Surrogate-model predictions for possibly hypothetical materials (not first-principles results).

BaTaCuGa (space group Imm2, No. 44) | ML-r²SCAN | interband imaginary permittivity ε″ at 0.75 eV: 26.0
CsCl-type MgHg | ML-r²SCAN | interband imaginary permittivity ε″ at 0.75 eV: 31.8
NiAgZn2 (space group P4/mmm) | ML-r²SCAN | interband imaginary permittivity ε″ at 0.75 eV: 20.0
Sm3GaNi2Bi9 (space group P-3m1, No. 164) | ML-r²SCAN | interband imaginary permittivity ε″ at 0.75 eV: 61
Sc5Mn4Cu (space group P4/mmm, No. 123) | ML-r²SCAN | interband imaginary permittivity ε″ at 0.75 eV: 32.2
Y2Pd5Li (space group I4/mmm) | ML-r²SCAN | interband imaginary permittivity ε″ at 0.75 eV: 4.10
Sc2Ni3Be (space group R-3m, No. 166) | ML-r²SCAN | interband imaginary permittivity ε″ at 0.75 eV: 44.8
YScCu2Sn2Pd2 (space group Imm2, No. 44) | ML-r²SCAN | interband imaginary permittivity ε″ at 0.75 eV: 15.9